Surrogate-model predictions

GaP (gallium phosphide), nearest-neighbor S_P–K_i pair by ML-predicted HSE06 (remark: shallow levels aren't counted) => (2+/0) defect level above the top of the valence band 2.06 eV
argutite (germania), nearest-neighbor Al_Ge–Be_Ge pair by surrogate HSE06 (remark: shallow levels aren't counted) => (+/0) defect level above the top of the valence band 0.28 eV
rhombohedral perovskite LAO, nearest-neighbor Ca_La–Si_O pair by ML-predicted HSE06 (remark: shallow levels aren't counted) => (3+/+) defect level above the top of the valence band 2.63 eV
monoclinic ZrO2 in P21/c, Ga on Zr's site next to W on Zr's site by estimated HSE06 (remark: shallow levels aren't counted) => (2+/+) defect level above the top of the valence band 0.41 eV
beta-silicon nitride, nearest-neighbor Ga_Si–Be_i pair by estimated HSE06 (remark: shallow levels aren't counted) => (+/-) defect level above the top of the valence band 4.08 eV
diamond (carbon), nearest-neighbor As_C–O_i pair by ML-HSE06 (remark: shallow levels aren't counted) => (+/-) defect level above the top of the valence band 2.69 eV
MgO (magnesium oxide), nearest-neighbor Cl_O–Sc_Mg pair by ML-estimated HSE06 (remark: shallow levels aren't counted) => (2+/+) defect level above the top of the valence band 5.47 eV
4H-silicon carbide in P63mc, nearest-neighbor F_i–N_i pair by ML-predicted HSE06 (remark: shallow levels aren't counted) => (+/0) defect level above the top of the valence band 0.92 eV
HfO2 (hafnia) in Pca21, nearest-neighbor As_O–Ca_Hf pair by surrogate HSE06 (remark: shallow levels aren't counted) => (+/-) defect level above the top of the valence band 2.6 eV
alpha-aluminum oxide, nearest-neighbor Mo_Al–Si_Al pair by estimated HSE06 (remark: shallow levels aren't counted) => (3-/4-) defect level above the top of the valence band 8.05 eV
low quartz (silica), nearest-neighbor B_Si–O_i pair by ML-HSE06 (remark: shallow levels aren't counted) => (-/3-) defect level above the top of the valence band 5.49 eV
zinc-blende InP in F-43m, Li on In's site next to Zn on In's site by ML-estimated HSE06 (remark: shallow levels aren't counted) => (-/2-) defect level above the top of the valence band 0.52 eV
HfZrO4 (HZO) in Pc, nearest-neighbor P_O–Ta_Hf pair, alloy in an ordered configuration by estimated HSE06 (remark: shallow levels aren't counted) => (4+/2+) defect level above the top of the valence band 2.3 eV
wurtzite ZnO in P63mc, As on Zn's site next to interstitial Li by surrogate HSE06 (remark: shallow levels aren't counted) => (4+/3+) defect level above the top of the valence band 0.81 eV
2H-WS2 in P63/mmc, Mg on W's site next to interstitial K by ML-predicted HSE06 (remark: shallow levels aren't counted) => (-/2-) defect level above the top of the valence band 0.65 eV
ZnSe (zinc selenide), nearest-neighbor Mg_Zn–Cr_i pair by ML-predicted HSE06 (remark: shallow levels aren't counted) => (2+/+) defect level above the top of the valence band 0.54 eV
HfSiO4 in I41/amd, Na on Hf's site next to Nb on Hf's site by surrogate HSE06 (remark: shallow levels aren't counted) => (3-/4-) defect level above the top of the valence band 6.19 eV
monoclinic gallium(III) oxide, nearest-neighbor Fe_Ga–Re_Ga pair by estimated HSE06 (remark: shallow levels aren't counted) => (3+/2+) defect level above the top of the valence band 1.57 eV
Ge (germanium), nearest-neighbor Sn_Ge–Zn_Ge pair by ML-predicted HSE06 (remark: shallow levels aren't counted) => (-/2-) defect level above the top of the valence band 0.18 eV
zinc-blende SiGe, nearest-neighbor C_Si–S_Si pair, alloy in an ordered configuration by estimated HSE06 (remark: shallow levels aren't counted) => (+/0) defect level above the top of the valence band 0.69 eV
InGaZnO4 (IGZO) in P2/m, nearest-neighbor Nb_Ga–W_Zn pair, alloy in an ordered configuration by ML-HSE06 (remark: shallow levels aren't counted) => (4+/3+) defect level above the top of the valence band 2.16 eV